TaAlGa<sub>2</sub> (#65), (001) surface plane by ML-PBEsol -> work function 4.31 eV
Ti<sub>2</sub>NbRe (#216), (100) surface plane by ML-r²SCAN -> work function 3.54 eV